# Approximate values from a learned model for real and hypothetical materials

We ran ML-r2SCAN+rVV10 with HSE06 band edges on F-43m SiGe(110) on I4/mmm Na2HgO2(001) and found that its valence band lineup (SiGe measured from Na2HgO2) is 0.60 eV. When P-4m2 InGaAs2(112) [zincblende (110)] on Fd-3m C(100) is calculated with ML-r2SCAN+rVV10 with HSE06 band edges, the valence band lineup (InGaAs2 measured from C) is 0.33 eV.